Estimated by a model fitted to DFT

When migration of the W interstitial in diamond-cubic Si (Fd-3m) (1+ charge state) is calculated with estimated r2SCAN, the migration barrier is 1.78 eV.
We ran ML-predicted HSE06 on Sr on Ti's site next to interstitial Na in rutile TiO2 (P42/mnm) and found that its pairing energy (isolated defects minus complex) for neutral pair from neutral constituents is 2.71 eV.
When La on Al's site next to interstitial Mn in alpha-Al2O3 (R-3c) is calculated with estimated HSE06, the pairing energy (isolated defects minus complex) for (La<sub>Al</sub>–Mn<sub>i</sub>) (q = +2) from La<sub>Al</sub> (q = 0) + Mn<sub>i</sub> (q = +2) is 0.34 eV.
We ran ML-predicted HSE06 on the C–Sn complex (C<sub>Zr</sub>–Sn<sub>Zr</sub>) in monoclinic ZrO<sub>2</sub> (remark: shallow levels aren't counted) and found that its ε(2+/+) − E<sub>v</sub> is 0.53 eV.
We ran ML-HSE06 on the Li–Y complex (Li<sub>Ga</sub>–Y<sub>Ga</sub>) in hexagonal GaN (remark: shallow levels aren't counted) and found that its ε(+/0) − E<sub>v</sub> is 0.11 eV.
When the La–Li complex (La<sub>Si</sub>–Li<sub>i</sub>) in β-Si<sub>3</sub>N<sub>4</sub> is calculated with surrogate HSE06 (remark: shallow levels aren't counted), the ε(+/0) − E<sub>v</sub> is 0.73 eV.
We ran estimated HSE06 on Cu migration by the interstitial mechanism in CaF2 (Fm-3m) (fluorite-type, charge 0) and found that its migration barrier is 1.1 eV.
We ran surrogate r2SCAN on migration of the Cu interstitial in diamond-cubic Ge (Fd-3m) (2+ charge state) and found that its migration barrier is 0.17 eV.
When the S–vacancy complex (S<sub>O</sub>–v<sub>O</sub>) in alpha-quartz GeO<sub>2</sub> (P3<sub>1</sub>21) is calculated with estimated HSE06 (remark: shallow levels aren't counted), the ε(2+/0) − E<sub>v</sub> is 2.66 eV.
We ran estimated HSE06 on Cl on Se's site next to interstitial F in zinc-blende ZnSe (F-43m) and found that its pairing energy (isolated defects minus complex) for Fermi energy at the conduction band edge is 0.7 eV.
We ran ML-HSE06 on Hf on La's site next to interstitial Co in rhombohedral LaAlO3 (R-3c) and found that its pairing energy (isolated defects minus complex) for (Hf<sub>La</sub>–Co<sub>i</sub>) (q = 0) from Hf<sub>La</sub> (q = 0) + Co<sub>i</sub> (q = 0) is 0.77 eV.
We ran estimated HSE06 on the F–Fe complex (F<sub>O</sub>–Fe<sub>i</sub>) in alpha-quartz SiO<sub>2</sub> (remark: shallow levels aren't counted) and found that its ε(3+/2+) − E<sub>v</sub> is 0.58 eV.
When the Ga–Be complex (Ga<sub>C</sub>–Be<sub>i</sub>) in 4H-SiC (P6<sub>3</sub>mc) is calculated with ML-HSE06 (remark: shallow levels aren't counted), the ε(+/-) − E<sub>v</sub> is 2.74 eV.
We ran ML-estimated HSE06 on the S–K complex (S<sub>O</sub>–K<sub>i</sub>) in bixbyite In<sub>2</sub>O<sub>3</sub> (Ia-3) (remark: shallow levels aren't counted) and found that its ε(3+/+) − E<sub>v</sub> is 1.24 eV.
We ran ML-HSE06 on the S–Te complex (S<sub>C</sub>–Te<sub>C</sub>) in C (Fd-3m) (remark: shallow levels aren't counted) and found that its ε(0/-) − E<sub>v</sub> is 4.43 eV.
We ran surrogate HSE06 on the C–Mo complex (C<sub>Hf</sub>–Mo<sub>Si</sub>) in hafnon (HfSiO<sub>4</sub>) (remark: shallow levels aren't counted) and found that its ε(2+/+) − E<sub>v</sub> is 3.05 eV.
When Ti on Hf's site next to interstitial Cu in monoclinic HfO2 (P21/c) is calculated with surrogate HSE06, the pairing energy (isolated defects minus complex) for neutral pair from neutral constituents is 2.06 eV.
When the Re–Ti complex (Re<sub>Zr</sub>–Ti<sub>Hf</sub>) in ordered Hf<sub>0.5</sub>Zr<sub>0.5</sub>O<sub>2</sub> (Pc) (ordered alloy structure) is calculated with ML-estimated HSE06 (remark: shallow levels aren't counted), the ε(+/0) − E<sub>v</sub> is 3.55 eV.
We ran ML-estimated HSE06 on the Ag–Re complex (Ag<sub>Ga</sub>–Re<sub>Ga</sub>) in monoclinic Ga<sub>2</sub>O<sub>3</sub> (remark: shallow levels aren't counted) and found that its E<sub>c</sub> − ε(0/-) is 0.91 eV.
When the Sr–H complex (Sr<sub>Mg</sub>–H<sub>i</sub>) in B1 MgO is calculated with estimated HSE06, the pairing energy (isolated defects minus complex) for (Sr<sub>Mg</sub>–H<sub>i</sub>) (q = +1) from Sr<sub>Mg</sub> (q = 0) + H<sub>i</sub> (q = +1) is 0.21 eV.
We ran estimated HSE06 on the Sn–Y complex (Sn<sub>Cu</sub>–Y<sub>Cu</sub>) in cuprite (Cu<sub>2</sub>O) and found that its pairing energy (isolated defects minus complex) for Fermi energy at mid-gap is -0.15 eV.
We ran ML-predicted HSE06 on the Be–H complex (Be<sub>Ce</sub>–H<sub>i</sub>) in ceria (CeO<sub>2</sub>) (Fm-3m) and found that its pairing energy (isolated defects minus complex) for neutral pair from neutral constituents is 3.24 eV.
We ran surrogate HSE06 on the W–F complex (W<sub>In</sub>–F<sub>i</sub>) in cubic InP (F-43m) and found that its pairing energy (isolated defects minus complex) for (W<sub>In</sub>–F<sub>i</sub>) (q = 0) from W<sub>In</sub> (q = +1) + F<sub>i</sub> (q = -1) is 0.61 eV.
When C on O's site next to interstitial N in tetragonal SrTiO3 (I4/mcm) is calculated with surrogate HSE06, the pairing energy (isolated defects minus complex) for neutral pair from neutral constituents is 1.76 eV.